crystal	space group	method	direct absorption edge (α = 1 μm⁻¹) [eV]
SrMg3O4	P-62c, no. 190	ML-r²SCAN shifted to the HSE06 gap	4.96